## BePd/6H-SiC(000-1) interface
ML-DFT-r2SCAN results
interface energy E_int: 1.6 J/m²

## Y2In on InGaP2(001)
ML-DFT-r2SCAN results
interface energy E_int: -1.8 J/m²

## ScSi/AlAs(001) interface
ML-DFT-r2SCAN results
interface energy E_int: 0.1 J/m²

## CaSi/GaN(000-1) interface
ML-DFT-r2SCAN results
interface energy E_int: 0.9 J/m²

## NbN/ZnSe(001) interface
ML-DFT-r2SCAN results
interface energy E_int: 0.2 J/m²

## HfSi/Ga2AsSb(110) interface
ML-DFT-r2SCAN results
interface energy E_int: 1.0 J/m²

## NbB2/GaAs(001) interface
ML-DFT-r2SCAN results
interface energy E_int: 1.4 J/m²

## Rh2Si/CdS(10-10) interface
ML-DFT-r2SCAN results
interface energy E_int: 1.2 J/m²

## TiSb on GaN(0001)
ML-DFT-r2SCAN results
interface energy E_int: 0.0 J/m²

## PtAl2 on InGaAs2(001)
ML-DFT-r2SCAN results
interface energy E_int: 0.9 J/m²

## PdSi/diamond(001) interface
ML-DFT-r2SCAN results
interface energy E_int: 3.9 J/m²

## HfMo2/3C-SiC(001) interface
ML-DFT-r2SCAN results
interface energy E_int: 1.7 J/m²

## HfPd3/AlGaAs2(001) interface
ML-DFT-r2SCAN results
interface energy E_int: 1.2 J/m²

## ScPd/GaP(001) interface
ML-DFT-r2SCAN results
interface energy E_int: -0.1 J/m²

## V2B3/AlP(001) interface
ML-DFT-r2SCAN results
interface energy E_int: 2.0 J/m²

## Y5Ge3/Si(111) interface, with Se segregated at the interface
ML-DFT-r2SCAN results
interface energy E_int: -0.6 J/m²

## MoB/AlN(000-1) interface
ML-DFT-r2SCAN results
interface energy E_int: 3.0 J/m²

## Sc3CoC4/β-Ga2O3(001) interface
ML-DFT-r2SCAN results
interface energy E_int: -2.9 J/m²

## YAu/GaN(0001) interface
ML-DFT-r2SCAN results
interface energy E_int: 0.6 J/m²

## LaIr5/SiGe(001) interface
ML-DFT-r2SCAN results
interface energy E_int: -1.3 J/m²

## YCu5/Si(111) interface
ML-DFT-r2SCAN results
interface energy E_int: 0.3 J/m²

## NiSb on CdS(000-1)
ML-DFT-r2SCAN results
interface energy E_int: 0.8 J/m²

## WIr on AlSb(001)
ML-DFT-r2SCAN results
interface energy E_int: 0.7 J/m²

## LaCu2/AlGaN2(0001) interface
ML-DFT-r2SCAN results
interface energy E_int: 0.4 J/m²

## ZrGe2/InAs(110) interface
ML-DFT-r2SCAN results
interface energy E_int: 0.4 J/m²

## WNi4/AlGaN2(000-1) interface
ML-DFT-r2SCAN results
interface energy E_int: 2.4 J/m²

## PtCoO2/β-Ga2O3(100) interface
ML-DFT-r2SCAN results
interface energy E_int: 0.3 J/m²

## Sb/CdS(0001) interface
ML-DFT-r2SCAN results
interface energy E_int: 0.5 J/m²

## ErAu on 4H-SiC(000-1)
ML-DFT-r2SCAN results
interface energy E_int: 1.5 J/m²

## TaN on AlGaSb2(110)
ML-DFT-r2SCAN results
interface energy E_int: -0.4 J/m²

## Ir2P/SiGe(110) interface
ML-DFT-r2SCAN results
interface energy E_int: 0.2 J/m²

## RhGe on Ge(111)
ML-DFT-r2SCAN results
interface energy E_int: 0.8 J/m²